{"compound": "Rh (111) coating on CaSnO3 (001) (orthorhombic perovskite type)", "method": "ML-r2SCAN+rVV10 with HSE06 band edges", "n-type Schottky barrier height [eV]": 1.06}
{"compound": "Pb (111) coating on ThO2 (111) (fluorite type)", "method": "ML-r2SCAN+rVV10 with HSE06 band edges", "n-type Schottky barrier height [eV]": 2.51}
{"compound": "Cu (001) coating on Ta3N5 (011) (pseudobrookite type)", "method": "ML-r2SCAN+rVV10 with HSE06 band edges", "n-type Schottky barrier height [eV]": 0.12}
{"compound": "Ir (001) coating on HfSiO4 (100) (zircon type)", "method": "ML-r2SCAN+rVV10 with HSE06 band edges", "n-type Schottky barrier height [eV]": 3.27}
{"compound": "Sb(0001) on MgTiO3(0001) (ilmenite structure)", "method": "ML-r2SCAN+rVV10 with HSE06 band edges", "n-type Schottky barrier height [eV]": 2.99}
{"compound": "Ni (001) coating on BN (0001) (layered boron nitride structure)", "method": "ML-r2SCAN+rVV10 with HSE06 band edges", "n-type Schottky barrier height [eV]": 2.82}
{"compound": "RuAl (110) coating on Al2O3 (11−20) (corundum structure)", "method": "ML-r2SCAN+rVV10 with HSE06 band edges", "n-type Schottky barrier height [eV]": 3.40}
{"compound": "Tl (0001) coating on La2O3 (0001) (A-type sesquioxide type)", "method": "ML-r2SCAN+rVV10 with HSE06 band edges", "n-type Schottky barrier height [eV]": 1.98}
{"compound": "Ni (111) coating on YTaO4 (−111) (M′-fergusonite type)", "method": "ML-r2SCAN+rVV10 with HSE06 band edges", "n-type Schottky barrier height [eV]": 1.94}
{"compound": "Ni (111) coating on Si2N2O (110) (sinoite type)", "method": "ML-r2SCAN+rVV10 with HSE06 band edges", "n-type Schottky barrier height [eV]": 4.26}
{"compound": "Zn (0001) coating on Ta2O5 (110) (B-type pentoxide type)", "method": "ML-r2SCAN+rVV10 with HSE06 band edges", "n-type Schottky barrier height [eV]": 1.60}
{"compound": "Na(110) on KCl(001) (rock salt structure)", "method": "ML-r2SCAN+rVV10 with HSE06 band edges", "n-type Schottky barrier height [eV]": 1.28}
{"compound": "TiAl (101) coating on ZnTiO3 (0001) (ilmenite type)", "method": "ML-r2SCAN+rVV10 with HSE06 band edges", "n-type Schottky barrier height [eV]": 0.84}
{"compound": "W (110) coating on SnO2 (110) (rutile type)", "method": "ML-r2SCAN+rVV10 with HSE06 band edges", "n-type Schottky barrier height [eV]": -0.35}
{"compound": "Ag(111) on SiC(11−20) (4H structure)", "method": "ML-r2SCAN+rVV10 with HSE06 band edges", "n-type Schottky barrier height [eV]": 1.53}
{"compound": "In (101) coating on SnO2 (101) (rutile type)", "method": "ML-r2SCAN+rVV10 with HSE06 band edges", "n-type Schottky barrier height [eV]": -0.29}
{"compound": "Co (0001) coating on SrF2 (111) (fluorite type)", "method": "ML-r2SCAN+rVV10 with HSE06 band edges", "n-type Schottky barrier height [eV]": 3.45}
{"compound": "Au (111) coating on ThO2 (110) (fluorite type)", "method": "ML-r2SCAN+rVV10 with HSE06 band edges", "n-type Schottky barrier height [eV]": 4.31}
{"compound": "Sn (100) coating on Y2SiO5 (−111) (X2 oxyorthosilicate type)", "method": "ML-r2SCAN+rVV10 with HSE06 band edges", "n-type Schottky barrier height [eV]": 2.92}
{"compound": "Pt (111) coating on C (111) (diamond structure)", "method": "ML-r2SCAN+rVV10 with HSE06 band edges", "n-type Schottky barrier height [eV]": 3.94}
{"compound": "Pt(001) on WO3(−101) (monoclinic tungsten trioxide structure)", "method": "ML-r2SCAN+rVV10 with HSE06 band edges", "n-type Schottky barrier height [eV]": 0.11}
{"compound": "Al3Sc (111) coating on La2O3 (0001) (A-type sesquioxide type)", "method": "ML-r2SCAN+rVV10 with HSE06 band edges", "n-type Schottky barrier height [eV]": 1.48}
{"compound": "Pb (111) coating on C (111) (diamond structure)", "method": "ML-r2SCAN+rVV10 with HSE06 band edges", "n-type Schottky barrier height [eV]": 3.77}
{"compound": "Os (0001) coating on BaO (001) (rock salt type)", "method": "ML-r2SCAN+rVV10 with HSE06 band edges", "n-type Schottky barrier height [eV]": 1.96}